Surrogate-model predictions

zinc(II) sulfide (F4̄3m, cubic), zinc-vacancy-assisted migration of zinc-site zirconium, zinc-blende, net charge 0 by ML-predicted r2SCAN → migration barrier 1.57 eV
carborundum (F4̄3m, cubic), molybdenum interstitial migration, 3C, net charge +4 by ML-r2SCAN → migration barrier 2.99 eV
gallia (C2/m, monoclinic), bromine interstitial migration, β-phase, triply positive by ML-estimated r2SCAN → migration barrier 0.72 eV
germanium oxide (P4₂/mnm, tetragonal), oxygen-vacancy-assisted migration of oxygen-site selenium, rutile, doubly positive by ML-r2SCAN → migration barrier 2.84 eV
YOF (R-3m), Ca migration by the vacancy mechanism, rhombohedral, on Y's site, paired with a vacancy of Y, charge -4 by ML-estimated r2SCAN → migration barrier 2.78 eV
HfO2 (Pca21), N migration by the interstitial mechanism, polar orthorhombic, charge +3 by estimated HSE06 → migration barrier 0.97 eV
titanium monocarbide (Fm3̄m, cubic), carbon-vacancy-assisted migration of carbon-site tungsten, rock-salt by ML-estimated r2SCAN → migration barrier 4.36 eV
molybdenum (Im3̄m, cubic), molybdenum-vacancy-assisted migration of molybdenum-site boron, bcc by ML-estimated r2SCAN → migration barrier 1.4 eV